Neither calculated nor measured, every value below is a machine-learned model's estimate of what the named method would find. Some random noise has been added.

ML-estimated DFT-HSE06 puts the binding energy of the complex (neutral pair from neutral constituents, > 0 is attractive) for Ag on In's site next to interstitial Cr in bixbyite In2O3 (Ia-3) at 4.7 eV.
Going by ML-estimated DFT-r2SCAN, the dopant segregation energy (best interface site relative to the semiconductor interior, negative if the interface is preferred) for a substitutional Sb atom at the Ge(100) face beneath a layer of Gd₃Si₅ (remark: an idealized interface) should be -2.1 eV.
Within the ML-estimated DFT-HSE06 approximation, the total binding energy (fully separated minus clustered, neutral charge states throughout) for the Se2N2V cluster in diamond cubic Si (#227) takes the value about 10.46 eV.
Evaluating the interface segregation energy for the Rh₂Sn/Si(111) interface with one Be atom in place of a host Si atom (remark: an idealized interface) with ML-estimated DFT-r2SCAN gives -2.04 eV.
The ML-estimated DFT-HSE06 incremental binding energy (separate cluster and interstitial minus the combined complex, all neutral) for one Co atom in an interstitial position bound to a vacancy whose nearest neighbours include two P in silicon-I is 3.56 eV.
In the case of the Co(0001)/PtCoO₂(01-12) stack with an amount of H equivalent to 2/3 ML between the layers (remark: not checked against measurements), the work of separation (relaxed separated slabs minus the joined interface, per unit area, with the impurity on its preferred side) from ML-estimated DFT-r2SCAN is 1.1 J/m2.
What does ML-estimated DFT-r2SCAN give for the segregation energy (negative when the best interface site is more stable than a site inside the semiconductor) of one Zn atom in an interstitial position at the plane of contact between LaNi₃ and Si(111) (remark: an idealized interface)? about -2.1 eV.
Checked the ML-estimated DFT-HSE06 complex binding energy for neutral defects (positive if bound) for interstitial Na next to interstitial Na in h-BN (P63/mmc) and got about 1.3 eV.
At the ML-estimated DFT-HSE06 level, the trapping energy (energy released when the neutral cluster binds one more neutral interstitial) for an extra Na atom between lattice sites trapped by a vacancy with two Te on neighbouring lattice sites in diamond cubic Si is 1.8 eV.
